Rough figures, taken from calculations and perturbed at random

zinc-blende GaAs, C_As-V_Ga pair by approximate HSE06 (remark: C_As–v_Ga(0) can rearrange into a lower defect; the host may rearrange around C_As–v_Ga(0); C_As–v_Ga can rearrange into a lower defect; v_Ga can rearrange into a lower defect) => stabilization energy of the pair in C_As(-1) + v_Ga(0) + h⁺ → C_As–v_Ga(0) -0.03 eV
4H-SiC, Si at a C site beside a Mg atom occupying a Si site by approximate HSE06 => energy lowering upon pairing, Mg_Si(-1) + Si_C(0) → Mg_Si–Si_C(-1) 0.49 eV
sapphire (Al2O3), nearest-neighbor pair of a V_Al vacancy and F at an O site by approximate HSE06 => -1/-2 charge-state transition energy above the VBM 2.01 eV
Y3Al5O12 (Ia-3d), Mo interstitial [+2], garnet, unpaired electrons: 2 by approximate HSE06 => diffusion barrier (in all three dimensions) 0.88 eV
beta-Si3N4 (P63/m), complex of phosphorus at a silicon site and a silicon vacancy by approximate HSE06 (remark: P_Si–v_Si(-5) may not be converged; P_Si–v_Si can rearrange into a lower defect; v_Si(-4) may not be converged; v_Si can rearrange into a lower defect) => complex binding energy, P_Si(-1) + v_Si(-4) → P_Si–v_Si(-5) -0.46 eV
Ta, Au on the Ta site paired with a Ta vacancy, bcc by approximate r2SCAN => rate-limiting migration barrier (in all three dimensions) 1.19 eV
hexagonal La2O3 (P-3m1), Al in place of one La atom next to a Si atom occupying a La site by approximate HSE06 => charge-conserving binding energy for Al_La(0) + Si_La(-1) → Al_La–Si_La(-1) 0.66 eV
α-quartz SiO2, As on Si's site next to As on Si's site by approximate HSE06 (remark: the host may rearrange around As_Si–As_Si(0)) => thermodynamic +2/0 level above the valence band 2.82 eV
wurtzite GaN, interstitial Ga and one Al atom in place of a host Ga atom side by side by approximate HSE06 (remark: the host may rearrange around Al_Ga–Ga_i(+1)) => neutral complex dissociation energy 0.02 eV
monoclinic ZrO2 (P21/c), single Zr vacancy as a nearest neighbour of the Ti-on-Zr substitution by approximate HSE06 (remark: some electrons of Ti_Zr–v_Zr(-5) may be the host's own; Ti_Zr–v_Zr(-5) may not be converged; Ti_Zr–v_Zr can rearrange into a lower defect; v_Zr can rearrange into a lower defect) => Fermi-level-dependent binding energy at the conduction band's bottom -0.68 eV
diamond cubic Si, P substituting for Si and a single Si vacancy on neighbouring sites by approximate HSE06 => binding energy (positive if they attract) (Fermi level at the valence band's top) 0.47 eV
bixbyite In2O3, Al replacing an In atom by approximate HSE06 => transition level above valence band (+1/0) 0.23 eV
HfZrO4 (Pc), oxygen vacancy beside lanthanum in place of one zirconium atom, an ordered alloy by approximate HSE06 => ε(-1/-3) − E_V 4.91 eV
baddeleyite-type HfO2, La_Hf substitutional defect and the W-on-Hf substitution on neighbouring sites by approximate HSE06 => defect-pair binding energy for La_Hf(-1) + W_Hf(+1) → La_Hf–W_Hf(0) 0.55 eV
C (Fd-3m), complex of substitutional Be on the C site and Mg on the C sublattice at nearest-neighbour separation by approximate HSE06 => Fermi-level-dependent binding energy at mid-gap 4.9 eV
zinc-blende SiGe, Sb atom occupying a Si site next to a vacancy on the Si site, an ordered alloy by approximate HSE06 (remark: Sb_Si–v_Si(-1) can rearrange into a lower defect; Sb_Si–v_Si(-2) can rearrange into a lower defect; Sb_Si–v_Si can rearrange into a lower defect) => -1/-2 transition level relative to the CBM (downward) -0.2 eV
zinc-blende ZnTe, interstitially diffusing Ti carrying total charge +2, unpaired electrons: 2 by approximate r2SCAN => migration barrier (in all three dimensions) 1.91 eV
2H-WSe2 (P63/mmc), Mo substituting for W paired with N on the Se site by approximate HSE06 => defect-pair binding energy for Mo_W(0) + N_Se(-1) → Mo_W–N_Se(-1) 0.44 eV
tetragonal SrTiO3 (I4/mcm), nearest-neighbour configuration of one H atom in an interstitial position and the Sc_Ti substitutional defect by approximate HSE06 (remark: sensitive to the host's soft mode; the perfect host can distort, which the reference lacks) => Fermi-level-dependent binding energy at mid-gap 0.15 eV
cubic ZnSe, complex of indium in place of one zinc atom and a H_i interstitial by approximate HSE06 => (+2/0) level measured from the valence band maximum 1.02 eV
crystalline InGaZnO4, with Ga and Zn ordered in rows, empty O lattice site as a nearest neighbour of Ga substituting for Zn by approximate HSE06 => neutral-state association energy -0.14 eV
zircon-type HfSiO₄, diffusion of interstitial vanadium, charge state +2, unpaired electrons: 3 by approximate DFT (r2SCAN) => migration barrier along [0 0 1] 0.95 eV
wurtzite AlN, single Be atom replacing Al immediately neighbouring a single N vacancy by approximate HSE06 => energy of the 0/-1 transition above the valence band top 5.03 eV
BN (P63/mmc), Ga_i(+1), hexagonal by approximate r2SCAN => diffusion barrier (within the (0 0 1) plane) 0.13 eV